Estimates from a network trained on simulations

Q: What does ML-r²SCAN+rVV10 give for Ge₂₃As₁₉Te₄₉Se₉ glass (remark: a learned potential made the glass)?
A: The density is 5.17 g/cm³.

Task: estimate the ML-RPBE result for the (001) surface of CeFe2P2 [I4/mmm].
Answer: adsorption energy of H by RPBE -0.45 eV

Task: estimate the ML-r²SCAN+rVV10 result for Cs₂SnBr₆ (cesium tin(IV) bromide) [Fm3̄m].
Answer: electron effective mass 0.39 m_e

Task: estimate the ML-r²SCAN+rVV10 result for Ba2CdO2I2 [C2/m].
Answer: hole mass 2.15 m_e

Task: estimate the ML-r²SCAN+rVV10 with HSE06 band edges result for C2/c Pd5B2(100) on P-3m1 CaI2(0001) (remark: this method failed a lab check).
Answer: electron barrier 1.26 eV

Q: What does ML-DFT-r2SCAN give for 63SiO₂·37MgO glass (remark: a learned potential made the glass)?
A: The formation energy is -2.92 eV/atom.

Q: What does ML-DFT-r2SCAN give for Ca₇Sn₃Ge₇N₁₈ [Fmmm]?
A: The electronic permittivity is 5.53.

Task: estimate the ML-r²SCAN+rVV10 result for a film of LiF (100) on RuAl₂ (111) (remark: this method failed a lab check).
Answer: work of separation 0.44 J/m²

Q: What does an ML model of a learned potential give for 69.3MgO·19Al₂O₃·11.8La₂O₃ glass?
A: The density is 3.81 g/cm³.

Task: estimate the ML-r²SCAN+rVV10 with HSE06 band edges result for R-3m LaCuO2(11-20) on R-3c Al2O3(0001).
Answer: valence offset (film less substrate) 1.75 eV

Q: What does ML-DFT-r2SCAN give for LiCaMgScS₄ [Pc]?
A: The static dielectric constant is 15.1.

Q: What does ML-DFT-HSE06 give for Ba₁₀CuB₅N₁₂ [P4₂/m]?
A: The estimated band gap is 2.20 eV.

Task: estimate the ML-r²SCAN+rVV10 result for Rb3MnSc3S8 [R-3m].
Answer: shear modulus 27.5 GPa

Task: estimate the ML-DFT-PBEsol result for BaRhGe [P21/c].
Answer: shear modulus 19.8 GPa

Task: estimate the ML-r²SCAN+rVV10 with HSE06 band edges result for P-62m Pd2Si(0001) on P21/m V2O5(001) (remark: this method failed a lab check).
Answer: electron barrier 0.32 eV

Q: What does ML-DD-RSH-CAM give for N replacing O in GeO (germanium(II) oxide) [P3̄m1] (remark: further charges may be stable)?
A: The transition level above valence band (0/-1) is 0.43 eV.

Q: What does ML-r²SCAN+rVV10 give for 68.4SiO₂·17.8B₂O₃·13.8Al₂O₃ glass (remark: a learned potential made the glass)?
A: The formation energy is -2.88 eV/atom.

Q: What does ML-r²SCAN with HSE06 band edges give for the c-BN (001)/TaPd₂ interface (remark: this method failed a lab check)?
A: The electron barrier is 3.08 eV.

Q: What does ML-DFT-r2SCAN give for SrMgSn₂O₆ (strontium magnesium tin oxide) [Pmc2₁] (evaluated at temperature T = 300 K)?
A: The isotopically pure lattice thermal conductivity is 4.7 W/(m K).

Q: What does ML-r²SCAN+U and HSE06 give for Tl₂WO₆ (thallium tungsten oxide) [Pbcn]?
A: The static dielectric constant is 26.9.

Q: What does ML-DFT-r2SCAN give for a neutral N vacancy in NaCrZr2N4 [Imma] (N-rich)?
A: The formation energy is 2.54 eV.

Task: estimate the ML-DFT-r2SCAN result for Ni₂RhSe₄ (nickel rhodium selenide) [Imma].
Answer: plasma frequency 2.76 eV

Q: What does ML-r²SCAN+rVV10 with HSE06 band edges give for MoO₃ (100) contacted by Mo₃Ga (100) (remark: this method failed a lab check)?
A: The electron barrier is 0.22 eV.

Q: What does ML-DFT-HSE06 give for Ba₂BiCoO₅ (barium bismuth cobalt oxide) [Pnma]?
A: The electronic permittivity is 4.36.